Output of a DFT surrogate for materials that may not exist.

Within ML-r2SCAN, melt-quenched amorphous In₁₆.₆Al₁₁.₆Sn₆.₆Ga₃.₉O₆₁.₃ (remark: a learned potential made the glass) is found to have a low-frequency dielectric constant of 13.3.

Within ML-r2SCAN, melt-quenched amorphous germanium-silicon-sulfur (4 at.% Ge, 6 at.% Si and 90 at.% S) (remark: a learned potential made the glass) is found to have a low-frequency dielectric constant of 4.69.

Within ML-r2SCAN, melt-quenched amorphous P₂₀.₁Si₉.₉O₇₀ (remark: a learned potential made the glass) is found to have a low-frequency dielectric constant of 4.61.

Within ML-r2SCAN, melt-quenched amorphous Zr₂₅.₂Al₈.₂Ca₇.₈O₃₅.₃N₂₃.₅ (remark: a learned potential made the glass) is found to have a low-frequency dielectric constant of 21.2.